Machine-learning estimates, not calculations

compound  space group  system  functional  remark  result
quartz (SiO2)  P3221  complex of Hf at a Si site and substitutional Li on the Si sublattice  ML-HSE06  -  neutral-state association energy 1.72 eV
monoclinic HfO2  P21/c  extra Cu atom between lattice sites and Al occupying one Hf site on neighbouring sites  ML-estimated HSE06  -  binding energy for Al_Hf(-1) + Cu_i(+2) → Al_Hf–Cu_i(+1) 1.53 eV
rock-salt TaC  -  Ge_Ta–V_Ta complex  surrogate r2SCAN  -  kinetic barrier to long-range diffusion 4.4 eV
Si2N2O  Cmc21  nearest-neighbor pair of a zirconium atom occupying a silicon site and boron on the silicon site  surrogate HSE06  -  fixed-charge binding energy (q = -2) -0.24 eV
diamond cubic Si  Fd-3m  complex of Pd in place of one Si atom and a Fe_i interstitial  ML-predicted HSE06  shallow levels aren't counted  E_C − ε(0/-1) 0.19 eV
wurtzite ZnO  -  interstitial Mn in charge state +4  ML-predicted r2SCAN  -  migration barrier 1.36 eV
zinc-blende GaP  -  complex of a K interstitial and a Na atom at an interstitial site  estimated HSE06  shallow levels aren't counted  +2/0 thermodynamic level (from VBM) 2.15 eV
monoclinic ZrO2  -  one Na atom in place of a host Zr atom as a nearest neighbour of a single Zn atom replacing Zr  ML-estimated HSE06  shallow levels aren't counted  ε(+1/-1) referenced to the valence band edge 0.7 eV